Machine-learning estimates, not calculations

Compound & Method & Remark & Result \\
\hline
P4₂/mbc SeO₂(100) on top of R3̄ MgPdF₆(0001) & surrogate r2SCAN+rVV10 & - & interface separation energy 0.18 J/m2 \\
Im3̄m Mo(111) on top of Fd3̄m YRh₂(100) & surrogate r2SCAN+rVV10 & - & interface separation energy 4.11 J/m2 \\
Im3̄m Ta(111) on top of P3₁21 GaPO₄(0001) & surrogate r2SCAN+rVV10 & this method failed a lab check: work of separation & interface separation energy 3.6 J/m2 \\
Pm3̄m CoAl(110) on top of P6₃/mcm Zr₅Al₃C(101̄0) & surrogate r2SCAN+rVV10 & - & interface separation energy 3.68 J/m2 \\
I4/mcm CuAl2(211) on Pm-3m ScPt3(111) & surrogate r2SCAN+rVV10 & - & interface separation energy 3.77 J/m2 \\
F-43m InP(111)A on P-3m1 CaMg2Sb2(0001) & surrogate r2SCAN+rVV10 & - & interface separation energy 0.94 J/m2 \\
P-6m2 MoP(10-11) on Fm-3m ScSb(100) & surrogate r2SCAN+rVV10 & - & interface separation energy 2.46 J/m2 \\
Rh(001) bonded to PbWO₄(101) & surrogate r2SCAN+rVV10 & this method failed a lab check: a work of adhesion's change between two substrates & work of interfacial separation per unit area 1.05 J/m2 \\
Fm3̄m Pd(110) on top of P6₃mc ZnS(0001)B & surrogate r2SCAN+rVV10 & this method failed a lab check: work of separation & interface separation energy 1.69 J/m2 \\
C2/m Ni3Sn4(100) on F-43m GaP(100) & surrogate r2SCAN+rVV10 & this method failed a lab check: work of separation & interface separation energy 2.23 J/m2 \\
P6₃/mmc Ti₂GaN(0001) on top of Pm3̄m MgAu(111) & surrogate r2SCAN+rVV10 & - & interface separation energy 3.37 J/m2 \\
Pm3̄m LiTl(100) on top of Fm3̄m Li₂S(111) & surrogate r2SCAN+rVV10 & this method failed a lab check: work of separation & interface separation energy 0.71 J/m2 \\
I4̄2m Cu₂ZnGeSe₄(001) on top of Cmc2₁ Cs₂Se₃(010) & surrogate r2SCAN+rVV10 & - & interface separation energy 0.45 J/m2 \\
P63/mmc Co(10-11) on C2/m MgV2O6(001) & surrogate r2SCAN+rVV10 & this method failed a lab check: work of separation & interface separation energy 1.53 J/m2 \\
Fm3̄m MgO(100) on top of Fm3̄m HgF₂(100) & surrogate r2SCAN+rVV10 & - & interface separation energy 1.22 J/m2 \\
Pnma PdGe(111) on top of R3̄m RbHoO₂(101̄1) & surrogate r2SCAN+rVV10 & this method failed a lab check: work of separation & interface separation energy 1.07 J/m2 \\
P-6m2 TaN(10-10) on I4/mmm Ca4As2O(001) & surrogate r2SCAN+rVV10 & this method failed a lab check: work of separation & interface separation energy 0.88 J/m2 \\
Pna21 BeSiN2(010) on Fm-3m KI(110) & surrogate r2SCAN+rVV10 & - & interface separation energy 0.43 J/m2 \\
Fm3̄m TiN(100) on top of P3̄m1 Li₂CeP₂(0001) & surrogate r2SCAN+rVV10 & this method failed a lab check: work of separation & interface separation energy 0.78 J/m2 \\
C2/m MgV₂O₆(101̄) on top of P2₁/c CaTiSiO₅(100) & surrogate r2SCAN+rVV10 & - & interface separation energy 1.23 J/m2 \\
P6₃/mmc Mg(101̄1) on top of Pca2₁ PtGeSe(010) & surrogate r2SCAN+rVV10 & this method failed a lab check: work of separation & interface separation energy 1.7 J/m2 \\
Pm-3m ZrIr3(111) on R-3m PtCoO2(0001) & surrogate r2SCAN+rVV10 & - & interface separation energy 6.31 J/m2 \\
Fd3̄m Bi₂Ir₂O₇(111) on top of Pm3̄m NiAl(111) & surrogate r2SCAN+rVV10 & - & interface separation energy 3.12 J/m2 \\
Pm3̄m HoMg(110) on top of Pnnm Ti₂Se(010) & surrogate r2SCAN+rVV10 & - & interface separation energy 2.41 J/m2 \\